Compound, Symmetry, Theory, m_e* [m_e]
C10H8O2, P-1, ML-r2SCAN, 4.0